Neural-network predictions (not simulated directly)

crystal & functional & remark & E_c − E_F at the interface [eV] \\
\hline
Zr2Pd/GaAs(100) contact & ML-r2SCAN with HSE06 band edges & this method failed a lab check & 0.47 \\
PdCu/O-terminated diamond(110) contact & ML-r2SCAN with HSE06 band edges & this method failed a lab check & 3.09 \\